{"compound": "amorphous S58Ta26Al16 oxynitride with 10% N", "method": "an ML model of a learned potential", "specific mass [g/cc]": 4.0}
{"compound": "amorphous S₇₂Sb₁₃As₁₀Sn₅", "method": "an ML model of a learned potential", "specific mass [g/cc]": 3.2}
{"compound": "amorphous Se₄₁Ge₃₃Si₁₄Te₁₂", "method": "an ML model of a learned potential", "specific mass [g/cc]": 4.3}
{"compound": "amorphous Ta49Sb45Ti6 oxynitride with 15% N", "method": "an ML model of a learned potential", "specific mass [g/cc]": 6.0}
{"compound": "amorphous Si63La19Mg10Y8 oxynitride with 33% N", "method": "an ML model of a learned potential", "specific mass [g/cc]": 3.8}
{"compound": "amorphous Sb41Ge12Ga4Se43", "method": "an ML model of a learned potential", "specific mass [g/cc]": 5.3}
{"compound": "amorphous Se₆₄As₁₉Sb₁₇", "method": "an ML model of a learned potential", "specific mass [g/cc]": 4.7}
{"compound": "amorphous Mg55Sb35Ti10 oxide", "method": "an ML model of a learned potential", "specific mass [g/cc]": 4.0}
{"compound": "amorphous Ge40Ga8S46Te6", "method": "an ML model of a learned potential", "specific mass [g/cc]": 3.8}
{"compound": "amorphous Si41Mg40La19 oxynitride with 18% N", "method": "an ML model of a learned potential", "specific mass [g/cc]": 3.7}
{"compound": "amorphous Si22Ge18S60", "method": "an ML model of a learned potential", "specific mass [g/cc]": 2.2}
{"compound": "amorphous La₂O₃-SiO₂-TiO₂-Y₂O₃ (molar ratio 33.6:49.3:13.7:3.4)", "method": "an ML model of a learned potential", "specific mass [g/cc]": 4.8}